Machine-learning estimates, not calculations

Calculations on Au(100) (Fm-3m) deposited on Pt3Ge(101) (I4/mcm) with ML-r2SCAN+rVV10 yield an interfacial work of separation of 2.64 J m-2. With ML-r2SCAN+rVV10, we obtain for SrTl(111) (Pm-3m) deposited on Ca4Bi2O(001) (I4/mmm) (remark: this method failed a lab check: work of separation) an interfacial work of separation of 0.87 J m-2. Calculations on WC(10-10) (P-6m2) deposited on Bi12SiO20(110) (I23) with ML-r2SCAN+rVV10 (remark: this method failed a lab check: work of separation) yield an interfacial work of separation of 0.61 J m-2. Calculations on the Mg(0001)/thortveitite-type Y2Si2O7(111) interface with ML-r2SCAN+rVV10 (remark: this method failed a lab check: a work of adhesion's change between two substrates) yield an interfacial work of separation of 0.68 J m-2. Calculations on YSe(100) (Fm-3m) deposited on KMgF3(100) (Pm-3m) with ML-r2SCAN+rVV10 (remark: this method failed a lab check: work of separation) yield an interfacial work of separation of 0.51 J m-2. With ML-r2SCAN+rVV10, we obtain for YGe3(021) (Cmcm) deposited on Nb6C5(11-1) (C2/m) an interfacial work of separation of 2.8 J m-2. With ML-r2SCAN+rVV10, we obtain for W(100) (Im-3m) deposited on LaRh(010) (Cmcm) an interfacial work of separation of 3.08 J m-2. With ML-r2SCAN+rVV10, we obtain for V2GaC(0001) (P63/mmc) deposited on ZrB12(111) (Fm-3m) an interfacial work of separation of 7.65 J m-2.